formula  space group  case  functional  remark  result
Y2Ti3Pd  P-62c  -  ML-DFT-r2SCAN  -  ΔE_f -0.17 eV atom⁻¹
SrSiO3  P-1  (010) surface, from the bulk band edges  ML-DFT-r2SCAN  -  ionization energy 5.70 eV
SrAl2Se4  Cccm  -  ML-r²SCAN+rVV10  -  Tr(κ_L)/3 of the isotopically pure material at 300 K (BTE, r2SCAN functional) 2.97 W m-1 K-1
BaAl2Ge2O8 feldspar  -  antimony substitutional on germanium, growth conditions giving the lowest defect formation energy  ML-r²SCAN with HSE06 band edges  further charges may be stable  defect formation energy with E_F halfway between the VBM and CBM 0.91 eV
Li(110) in contact with Al2O3(11−20) (corundum type)  -  -  ML-r²SCAN+rVV10 with HSE06 band edges  -  n-type Schottky barrier 2.28 eV
Ce(001) in contact with HfO2(110) (polar orthorhombic hafnia type)  -  -  ML-r²SCAN+rVV10  this method failed a lab check  interface separation energy 2.03 J/m²
non-crystalline AsTeSe (atomic ratio As:Te:Se = 18:19:63)  -  -  ML-r²SCAN+D3  a learned potential made the glass  form. energy 0.05 eV atom⁻¹
SiTe2O8  P-1  (010) surface  ML-DFT-r2SCAN  -  ionization energy 8.49 eV